AgGaS2 in Imma (at 300 K) was studied in ML-r2SCAN meta-GGA, where its polycrystalline lattice thermal conductivity (100 nm grain size) equals 0.85 W/m·K.
K7BiO6 in R3, rhombohedral (at 300 K) was studied in ML-r2SCAN+U, where its polycrystalline lattice thermal conductivity (100 nm grain size) equals 1.09 W/m·K.
Within ML-r2SCAN meta-GGA, Ba2La3SiAgS10 in C2/c, monoclinic (at 300 K) is found to have a polycrystalline lattice thermal conductivity (100 nm grain size) of 0.68 W/m·K.
Ag2BiAlS4 in Pmn2_1, orthorhombic (at 300 K) was studied in ML-r2SCAN+rVV10, where its polycrystalline lattice thermal conductivity (100 nm grain size) equals 0.52 W/m·K.
Within ML-r2SCAN meta-GGA, PbSbF7 in R-3m, rhombohedral (at 300 K) is found to have a polycrystalline lattice thermal conductivity (100 nm grain size) of 0.77 W/m·K.
Within ML-r2SCAN meta-GGA, LaGaOSe2 in Immm, orthorhombic (at 300 K) is found to have a polycrystalline lattice thermal conductivity (100 nm grain size) of 2.83 W/m·K.
Na8TaNb7O24 in R3 (at 300 K) was studied in ML-r2SCAN meta-GGA, where its polycrystalline lattice thermal conductivity (100 nm grain size) equals 2.17 W/m·K.
Within ML-r2SCAN+rVV10, NaErTi3F16 in P-42m (at 300 K) is found to have a polycrystalline lattice thermal conductivity (100 nm grain size) of 1.09 W/m·K.
Within ML-r2SCAN meta-GGA, In2HfO5 in Cmcm, orthorhombic (at 300 K) is found to have a polycrystalline lattice thermal conductivity (100 nm grain size) of 4.9 W/m·K.
Within ML-r2SCAN+rVV10, MgZr6Cl14 in Cmce, orthorhombic (at 300 K) is found to have a polycrystalline lattice thermal conductivity (100 nm grain size) of 1.32 W/m·K.
Within ML-r2SCAN meta-GGA, RbNaCa2Ga2F12 in P-1, triclinic (at 300 K) is found to have a polycrystalline lattice thermal conductivity (100 nm grain size) of 1.14 W/m·K.
BiScSiO5 in P2_1/c, monoclinic (at 300 K) was studied in ML-r2SCAN meta-GGA, where its polycrystalline lattice thermal conductivity (100 nm grain size) equals 2.50 W/m·K.
Within ML-r2SCAN+rVV10, Y2MgTe4 in R3 (at 300 K) is found to have a polycrystalline lattice thermal conductivity (100 nm grain size) of 1.28 W/m·K.
Sr3BAs3 in P4/mmm (at 300 K) was studied in ML-r2SCAN meta-GGA, where its polycrystalline lattice thermal conductivity (100 nm grain size) equals 2.08 W/m·K.
Li2Ca2Ti3HgO10 in P1, triclinic (at 300 K) was studied in ML-r2SCAN meta-GGA, where its polycrystalline lattice thermal conductivity (100 nm grain size) equals 1.98 W/m·K.
Within ML-r2SCAN+U, HgMg2VF8 in Cmmm, orthorhombic (at 300 K) is found to have a polycrystalline lattice thermal conductivity (100 nm grain size) of 3.91 W/m·K.